Properties predicted by machine learning for known or invented materials:

formula & symmetry & theory & free-carrier plasma frequency [eV] \\
\hline
Ta2NbRu & P4/mmm & ML-r2SCAN & 5.5 \\
MgPt7As2 & I4/mmm & ML-r2SCAN & 4.3 \\
TiTaNb & Fmm2 & ML-r2SCAN & 5.3 \\
Th2As2S & Pnma & ML-r2SCAN+rVV10 & 0.8 \\